Predictions of a model fitted to DFT for real and hypothetical materials (not calculations)

When manganese diffusion via vacancies in Mn2CoSi (space group F-43m, No. 216) (path: the easiest) is calculated with ML-r²SCAN on a learned potential's paths, the E_m is 0.94 eV.